Values estimated by a neural network for known or invented materials (not first-principles results).

- Tl$_{2}$RbI$_{3}$ [R$\bar{3}$c, No. 167]: ML-r2SCAN shifted to the HSE06 gap+SOC Abbe's number 9.9
- Pm-3m AuZn(100) on R-3c NdAlO3(10-11): ML-r2SCAN+rVV10 with HSE06 band edges (remark: this method failed a lab check; 4f levels left out) hole Schottky barrier 4.03 eV
- W$_{3}$Cr$_{8}$V$_{6}$Nb$_{3}$Mn$_{4}$ [P4/mmm, No. 123]: ML-r2SCAN Debye temperature 440 K
- Sn$_{2}$Pt$_{9}$Cr [P4/mmm, No. 123]: ML-r2SCAN d ln μ/d ln V of the magnetic moment μ 0.69
- IrNiSrGe$_{2}$ [I$\bar{4}$m2, No. 119]: ML-r2SCAN cohesive energy E$_{c}$ 4.85 eV atom⁻¹
- amorphous Sn$_{21.6}$Ga$_{10.6}$Zn$_{4.4}$O$_{63.4}$: ML-r2SCAN with HSE06's shift (remark: a learned potential made the glass; this method failed a lab check) RI at 633 nm 2.034
- GaRbBr$_{3}$ [P2$_{1}$/c, No. 14]: ML-r2SCAN+rVV10 electron effective mass for density of states calculations 2.8 m_0
- Gd$_{3}$RbCs$_{2}$S$_{6}$ [R$\bar{3}$m, No. 166]: ML-r2SCAN+rVV10 electron effective mass along [001] 0.81 m_0